crystal; space group; case; method; remark; result
Fm-3m Li2O(111) on an I-42d CdSiAs2(110) substrate; -; -; ML-r2SCAN+rVV10 with HSE06 band edges; -; valence band offset Ev(Li2O) − Ev(CdSiAs2) -0.89 eV
Hf3O9Sb2; P63/m; -; ML-HSE06+D3; -; estimated band gap 4.32 eV
B2Mo2Zr(221); P4/mbm; -; an ML model of the study of adsorption in HSE06+D4 (starting from r2SCAN+rVV10's structures); -; HSE06-D4 Ead of S -3.37 eV
amorphous SiO2–B2O3–TiO2–Al2O3 (51.3 mol% SiO2, 15.6 mol% B2O3, 23.8 mol% TiO2, 9.4 mol% Al2O3); -; -; ML-r²SCAN; a learned potential made the glass; static k value 5.66
Im-3m Na(100)/Pm-3m KMnF3(100) Schottky contact; -; -; ML-r2SCAN+rVV10 with HSE06 band edges; this method failed a lab check; Schottky barrier to the conduction band 1.27 eV
CaO6Sr2W(110); C2/m; from the bulk band edges; ML-r²SCAN; -; VBM depth below vacuum 4.31 eV
BNaO4Si; I-4; Si_{Na}, defect formation energy minimized over growth conditions; ML-r2SCAN with HSE06 band edges; further charges may be stable; defect formation energy with EF halfway between the VBM and CBM 3.54 eV
Fm-3m MgO(100) on I4/mmm Nd2O2Te(103); -; -; ML-r2SCAN+rVV10 with HSE06 band edges; 4f levels left out; valence band offset Ev(MgO) − Ev(Nd2O2Te) -2.53 eV
Ti3Cu4 on CdSe(0001); -; -; ML-r²SCAN; -; interfacial energy γ -0.51 J m⁻²
C6H6Br2Cl2AgN4; P21/c; -; ML-r2SCAN+rVV10; -; electron band mass 7.6 m₀
As3Cu(100); Im-3; -; ML-RPBE; -; Ead of H using RPBE 0.06 eV
Au2BiSr2(111); P4/mbm; -; ML-r2SCAN+rVV10; -; surface energy σ 0.74 J m⁻²
Fe3MgNi3P4; P-6m2; neutral V_{Mg}, Mg-rich limit; ML-r²SCAN; -; defect formation enthalpy ΔHf 1.43 eV
Hf4CrO3; R-3m; -; ML-r²SCAN; -; r2SCAN plasma frequency 2.87 eV
a-ZrTiO4 on InAs; -; -; ML-r2SCAN with hybrid band edges; "a learned potential made the glass; this method failed a lab check"; conduction band offset (ZrTiO4 minus InAs) 2.28 eV
La3Cu4Pd7; Immm; (011) surface; ML-r²SCAN; -; vacuum work function 3.59 eV
AgLaMgRa3Te12; P21; -; ML-r2SCAN and r2SCAN+rVV10; -; optical permittivity ε_opt 10.0
As2CaCd2Zn; P21; -; ML-r2SCAN+rVV10; -; heat of formation -0.54 eV/atom
Pm-3n Mo3Ga(110) grown on I4/mcm Ta2Si(112); -; -; ML-r2SCAN+rVV10; this method failed a lab check; work of separation 5.45 J m⁻²
Fm-3m BaF2(110) on a P-3m1 CaMg2Sb2(0001) substrate; -; -; ML-r2SCAN+rVV10 with HSE06 band edges; -; valence band offset Ev(BaF2) − Ev(CaMg2Sb2) -6.59 eV
KNbO14Th2Ti4; Pnma; -; ML-r²SCAN; -; heat of formation -3.38 eV/atom
Mo8P5/Ge(111) interface; -; -; ML-r²SCAN; -; interfacial energy γ 1.12 J m⁻²
Ge7HfO16; Pmmm; neutral V_{O}, O-rich limit; ML-HSE; -; defect formation enthalpy ΔHf 4.72 eV
amorphous Bi2O3–La2O3 (50 mol% Bi2O3, 50 mol% La2O3); -; -; ML-r2SCAN+rVV10; a learned potential made the glass; elastic modulus 51.7 GPa
amorphous Bi2O3–Al2O3–SiO2 (35.4 mol% Bi2O3, 22 mol% Al2O3, 42.5 mol% SiO2); -; -; ML-r2SCAN with HSE06's shift; "a learned potential made the glass; this method failed a lab check"; estimated optical band gap (Tauc) 3.91 eV
AlHf2Pd2Sb; I-42d; Te_{Sb}, defect formation energy minimized over growth conditions; ML-r2SCAN with HSE06 band edges; further charges may be stable; defect formation energy with EF halfway between the VBM and CBM 0.58 eV
LiMnO4Ti; Imma; -; ML-r2SCAN+U and HSE06; -; static dielectric constant ε0 27.1
Fe6Ge3MnTa2; P1; -; ML-r²SCAN; -; heat of formation -0.09 eV/atom
GeNa8P4(211); Fd-3m; -; ML-r2SCAN+rVV10; -; VBM depth below vacuum 2.68 eV
AsErO6Sr2; P21/c; -; ML-r²SCAN; 4f levels left out; estimated band gap 4.65 eV
amorphous Fe88Ta6Si6; -; -; ML-r²SCAN; a learned potential made the glass; ΔEf 0.08 eV/atom
CaO4S; Cmcm; Li_{Ca}, defect formation energy minimized over growth conditions; ML-r2SCAN with HSE06 band edges; further charges may be stable; defect formation energy with EF halfway between the VBM and CBM -0.88 eV